Estimated by a model fitted to DFT

We ran ML-estimated r2SCAN+rVV10 on Pm-3m SrTl(111) on Fm-3m Al(110) and found that its interfacial work of separation is 1.38 J/m2. We ran ML-estimated r2SCAN+rVV10 on NiS(11-20) deposited on Mo3Al2C(110) and found that its interfacial work of separation is 3.28 J/m2. We ran ML-estimated r2SCAN+rVV10 on YIr2(110) deposited on ZnAs2(100) (remark: this method failed a lab check: work of separation) and found that its interfacial work of separation is 2.68 J/m2. When Hf(0001) in contact with HfSi(111) is calculated with ML-estimated r2SCAN+rVV10 (remark: this method has passed no lab check, and failed one on pairs that react), the interfacial work of separation is 3.61 J/m2. We ran ML-estimated r2SCAN+rVV10 on Fd-3m LuRh2(110) on R-3m PtCoO2(0001) and found that its interfacial work of separation is 5.41 J/m2. We ran ML-estimated r2SCAN+rVV10 on Pb(111) in contact with ZrC(110) (remark: this method has passed no lab check, and failed one on pairs that react) and found that its interfacial work of separation is 2.18 J/m2. When Li2S(110) deposited on AgAuF4(110) is calculated with ML-estimated r2SCAN+rVV10, the interfacial work of separation is 0.91 J/m2. When Nb5Se4(100) deposited on Ti3B4(001) is calculated with ML-estimated r2SCAN+rVV10, the interfacial work of separation is 1.7 J/m2. When PdAs2(100) deposited on TiB(001) is calculated with ML-estimated r2SCAN+rVV10, the interfacial work of separation is 3.6 J/m2. We ran ML-estimated r2SCAN+rVV10 on Mo2N(001) deposited on CdSnAs2(100) (remark: this method failed a lab check: work of separation) and found that its interfacial work of separation is 2.12 J/m2. When IrO2(100) deposited on TiW(111) [bcc (111)] is calculated with ML-estimated r2SCAN+rVV10, the interfacial work of separation is 6.76 J/m2. When Ni3P(110) deposited on monoclinic Ga2O3(100) is calculated with ML-estimated r2SCAN+rVV10 (remark: this method failed a lab check: work of separation), the interfacial work of separation is 1.06 J/m2.